ML estimates.

[ML-r²SCAN+rVV10 with HSE06 band edges] S₅SeSr₆ [C2/m, No. 12], N_{S}, in the growth regime where the defect forms most readily (remark: further charges may be stable): energy of defect formation with the Fermi level at the gap centre = 1.39 eV
[ML-r²SCAN with HSE06 band edges] Be₃GeMgN₄ [P3m1, No. 156], Nᵢ, in the growth regime where the defect forms most readily (remark: further charges may be stable): energy of defect formation with the Fermi level at the gap centre = 4.32 eV
[ML-r²SCAN with HSE06 band edges] rocksalt magnesium monoxide, Cl_{O}, in the growth regime where the defect forms most readily (remark: further charges may be stable): energy of defect formation with the Fermi level at the gap centre = 1.83 eV
[an ML model of the study of a defect (r²SCAN, against HSE06's band edges)] lead zirconate titanate 50/50 (Pb₂ZrTiO₆) [I4mm, No. 107], K_{Pb} (remark: further charges may be stable): defect formation enthalpy at mid-gap EF under the growth conditions most favourable to the defect = -0.22 eV
[ML-r²SCAN with HSE06 band edges] As₄GeSiZn₂ [I4̄, No. 82], Ge_{Si}, in the growth regime where the defect forms most readily (remark: further charges may be stable): energy of defect formation with the Fermi level at the gap centre = -0.04 eV
[an ML model of the study of a defect (r²SCAN+rVV10, against HSE06's band edges)] In₅Sb₃SnTe [P1, No. 1], Hᵢ (remark: further charges may be stable): defect formation enthalpy at mid-gap EF under the growth conditions most favourable to the defect = 1.37 eV
[ML-r²SCAN+rVV10 with HSE06 band edges] CdMg₃S₄ [P4̄m2, No. 115], Li_{Mg}, in the growth regime where the defect forms most readily (remark: further charges may be stable): energy of defect formation with the Fermi level at the gap centre = 0.28 eV
[an ML model of the study of a defect (r²SCAN, against HSE06's band edges)] Ca4GeN4 [P21/c], interstitial Cu (remark: further charges may be stable): defect formation enthalpy at mid-gap EF under the growth conditions most favourable to the defect = 1.50 eV
[an ML model of the study of a defect (r²SCAN+rVV10, against HSE06's band edges)] Ag2In2Se3S [C2], interstitial Na (remark: further charges may be stable): defect formation enthalpy at mid-gap EF under the growth conditions most favourable to the defect = 0.86 eV
[ML-r²SCAN with HSE06 band edges] calcium orthosilicate (Ca₂SiO₄) [P2₁/c, No. 14], As_{Si}, in the growth regime where the defect forms most readily (remark: further charges may be stable): energy of defect formation with the Fermi level at the gap centre = 0.85 eV
[ML-r²SCAN+rVV10 with HSE06 band edges] CuGa3P2Te2 [P-4m2], Ga on Cu's site, in the growth that favours it most (remark: further charges may be stable): energy of defect formation with the Fermi level at the gap centre = 1.54 eV
[an ML model of the study of a defect (r²SCAN, against HSE06's band edges)] GeIn₄S₄ [Pa3̄, No. 205], Cdᵢ (remark: further charges may be stable): defect formation enthalpy at mid-gap EF under the growth conditions most favourable to the defect = 0.25 eV
[ML-r²SCAN+rVV10 with HSE06 band edges] Al₂InSb₃ [Cc, No. 9], Alᵢ, in the growth regime where the defect forms most readily (remark: further charges may be stable): energy of defect formation with the Fermi level at the gap centre = 2.67 eV
[ML-r²SCAN with HSE06 band edges] AlBiNi₂Ti₂ [I4̄2d, No. 122], Sn_{Bi}, in the growth regime where the defect forms most readily (remark: further charges may be stable): energy of defect formation with the Fermi level at the gap centre = 0.34 eV
[ML-r²SCAN with HSE06 band edges] indium orthovanadate (InVO₄) [P2₁, No. 4], Cl_{O}, in the growth regime where the defect forms most readily (remark: further charges may be stable): energy of defect formation with the Fermi level at the gap centre = 0.94 eV
[ML-r²SCAN with HSE06 band edges] ZnAl2S4 [Fd-3m], S vacancy, in the growth that favours it most (remark: further charges may be stable): energy of defect formation with the Fermi level at the gap centre = 1.31 eV
[ML-r²SCAN with HSE06 band edges] As₂LuO₈Y [P4₂/mbc, No. 135], Luᵢ, in the growth regime where the defect forms most readily (remark: further charges may be stable): energy of defect formation with the Fermi level at the gap centre = 4.35 eV
[ML-r²SCAN with HSE06 band edges] Ca₂O₈Se₃ [P1̄, No. 2], Cl_{O}, in the growth regime where the defect forms most readily (remark: further charges may be stable): energy of defect formation with the Fermi level at the gap centre = 1.94 eV
[ML-r²SCAN with HSE06 band edges] SrF2 [Pcca], interstitial F, in the growth that favours it most (remark: further charges may be stable): energy of defect formation with the Fermi level at the gap centre = -0.74 eV
[an ML model of the study of a defect (r²SCAN+rVV10, against HSE06's band edges)] AlGaSb₂ [P4̄m2, No. 115], Si_{Sb} (remark: further charges may be stable): defect formation enthalpy at mid-gap EF under the growth conditions most favourable to the defect = 0.36 eV
[ML-r²SCAN with HSE06 band edges] AlN [P42/mnm], Se on N's site, in the growth that favours it most (remark: further charges may be stable): energy of defect formation with the Fermi level at the gap centre = 2.26 eV
[ML-r²SCAN with HSE06 band edges] La4Al2CrSe7O7 [R3], C on O's site, in the growth that favours it most (remark: further charges may be stable): energy of defect formation with the Fermi level at the gap centre = 4.58 eV
[an ML model of the study of a defect (r²SCAN, against HSE06's band edges)] N₄WZn₃ [Pmn2₁, No. 31], Al_{Zn} (remark: further charges may be stable): defect formation enthalpy at mid-gap EF under the growth conditions most favourable to the defect = 0.31 eV
[ML-r²SCAN with HSE06 band edges] AsPSiZn [I2₁2₁2₁, No. 24], V_{Si}, in the growth regime where the defect forms most readily (remark: further charges may be stable): energy of defect formation with the Fermi level at the gap centre = 2.25 eV